Read every value below as a machine-learned estimate of what the stated method would give, not as a calculation or measurement. Some random noise has been added.

Within the ML-estimated r2SCAN approximation, the dopant segregation energy (best interface site relative to the semiconductor interior, negative if the interface is preferred) for the B_i defect at the interface that Si(001) forms with Nb₂O₅ (remark: an idealized interface; a learned potential made the glass) takes the value about -4.33 eV.
The predicted segregation energy for As on the Si sublattice placed at the Ni-on-Si(001) interface (remark: an idealized interface), using ML-estimated r2SCAN, is -0.52 eV.
The segregation energy per dopant atom for substitutional P located at the Si(110)/Sn boundary (remark: an idealized interface), according to ML-estimated r2SCAN, is about -0.8 eV.
Method: ML-estimated r2SCAN; property: energy of segregation (dopant at the optimal interface site minus dopant in the semiconductor); structure: TiSi on Ge(111) with the N-on-Ge substitution at the interface (remark: an idealized interface); value: -4.3 eV.
For a system consisting of Yb₃Ge₅ on Si(111) with an extra Mn atom between lattice sites at the interface (remark: an idealized interface), the ML-estimated r2SCAN dopant segregation energy is -0.7 eV.
ML-estimated r2SCAN predicts the segregation energy (final minus initial energy as the dopant leaves the semiconductor interior for the best interface site) for an extra Fe atom between lattice sites at the buried interface of Sn (white tin)-covered Si(001) (remark: an idealized interface) to be -1.3 eV.
Applied to one Ga atom in place of a host Ge atom where LaRh₂ meets Ge(110) (remark: an idealized interface), ML-estimated r2SCAN gives the dopant segregation energy (positive if the dopant prefers the semiconductor interior to every interface site) as -0.21 eV.
In the case of a single F interstitial at the interface of Si(001) with an overlayer of AlO₁.₂₉N₀.₁₄ (remark: an idealized interface; a learned potential made the glass), the bulk-to-interface transfer energy (dopant energy at the best interface site minus that in the semiconductor) from ML-estimated r2SCAN is -1.6 eV.
Method: ML-estimated r2SCAN; property: interfacial segregation energy (energy at the preferred interface site, taking the semiconductor interior as zero); structure: one vanadium atom in an interstitial position sitting between the Nb₂Se₃ film and the Si(110) surface (remark: an idealized interface); value: about -1.8 eV.
Our ML-estimated r2SCAN estimate of the interfacial segregation energy for the Zn_i defect at the buried interface of Mo₃Si-covered Ge(110) (remark: an idealized interface) is -2.5 eV.
For one N atom in place of a host Si atom at the interface that SiGe(110) forms with Nb (bcc) (remark: an idealized interface), the segregation energy (best interface site versus semiconductor bulk, negative values favour pile-up) at the ML-estimated r2SCAN level of theory is -2.9 eV.
The ML-estimated r2SCAN value of the interfacial segregation energy for Sb substituting for Si at the buried interface of CaGe (CrB type)-covered Si(110) (remark: an idealized interface) is -1.84 eV.
The ML-estimated r2SCAN number for the segregation energy (best interface site versus semiconductor bulk, negative values favour pile-up) of the Te_Si substitutional defect in the interfacial region of WN (WC type)/Si(110) (remark: an idealized interface) is -1.1 eV.
Turning to a substitutional As atom located at the Si(111)/Ga (α-gallium) boundary (remark: an idealized interface), the ML-estimated r2SCAN energy of segregation (dopant at the optimal interface site minus dopant in the semiconductor) amounts to -1.19 eV.
For the segregation energy (best interface site versus semiconductor bulk, negative values favour pile-up) of a substitutional P atom where IrO₂ meets Si(001) (remark: an idealized interface), ML-estimated r2SCAN yields -1.1 eV.
We report the ML-estimated r2SCAN energy of segregation (dopant at the optimal interface site minus dopant in the semiconductor) for the Ta_i defect located at the Si(111)/TaB₂ boundary (remark: an idealized interface) as -2.4 eV.
Our ML-estimated r2SCAN estimate of the dopant segregation energy (positive if the dopant prefers the semiconductor interior to every interface site) for interstitial C at the Y₀.₆B₀.₄O₁.₅/Si(001) interface (remark: an idealized interface; a learned potential made the glass) is 0.0 eV.
